crystal & symmetry & functional & formation enthalpy [eV per atom] \\
\hline
Ir12PtLa3 & P4/mmm & ML-DFT-r2SCAN & -0.30 \\
silver copper aluminum telluride AgCuAl₂Te₄ & I-4 & ML-HSE06+D3 & -0.41 \\
intermetallic Sr₂Pt₄AuSn₃ & P-4m2 & ML-DFT-r2SCAN & -0.75 \\
Cu₁₆Zn₇MnSn₈Se₂₄S₈ & P1 & ML-DFT-r2SCAN & -0.49 \\
Ca3Rh4Ge4 & R-3m & ML-DFT-r2SCAN & -0.79 \\
scandium rhodium germanide Sc₃Rh₂Ge₇ & Cmmm & ML-DFT-r2SCAN & -0.56 \\
MgOs2Au3 & Cmmm & ML-DFT-r2SCAN & 0.05 \\
intermetallic Sc₈FeNi₇Pd₄₈ & P1 & ML-DFT-r2SCAN & -0.42 \\
Sr3Ga2O6 & P-1 & ML-r2SCAN+rVV10 & -2.70 \\
Zr₃NiPdAgAl₃ & P-6 & ML-DFT-r2SCAN & -0.61 \\
Cu₂Si₈In & C2/m & ML-DFT-r2SCAN & 0.07 \\
strontium zinc copper germanide Sr₄Zn₄CuGe & Cm & ML-DFT-r2SCAN & -0.27 \\